Surrogate-model predictions

formula & space group & case & functional & remark & result \\
\hline
monoclinic HfO2 & P21/c & Fe on Hf's site next to Ti on Hf's site & ML-predicted DFT-HSE06 & - & binding energy (positive if they attract) (between neutral defects) 0.11 eV \\
monoclinic zirconium dioxide & - & interstitial Re diffusion, 2+ charge state & ML-estimated DFT-HSE06 & - & migration barrier 3.31 eV \\
β-Si3N4 & P63/m & K on Si's site next to Re on Si's site & ML-estimated DFT-HSE06 & shallow levels aren't counted & transition level below conduction band (+1/0) 4.71 eV \\
4H-silicon carbide & - & Cl-Sc pair (ClC–ScC) & surrogate DFT-HSE06 & shallow levels aren't counted & transition level above valence band (0/-1) 2.87 eV \\
corundum (aluminum oxide) & - & B-C pair (BAl–CO) & ML-estimated DFT-HSE06 & shallow levels aren't counted & transition level above valence band (+4/+3) 2.08 eV \\
alpha-quartz SiO2 & P3221 & interstitial F next to interstitial Fe & ML-estimated DFT-HSE06 & - & binding energy (positive if they attract) (F_i(0) + Fe_i(+1) → F_i–Fe_i(+1)) 2.33 eV \\
hexagonal gallium nitride & - & F-Ta pair (FN–TaGa) & estimated DFT-HSE06 & - & binding energy (positive if they attract) (Fermi level at mid-gap) -1.46 eV \\
h-boron nitride & - & C-Li pair (CN–LiB) & ML-estimated DFT-HSE06 & - & binding energy (positive if they attract) (C_N(+1) + Li_B(+1) → C_N–Li_B(+2)) 3.39 eV \\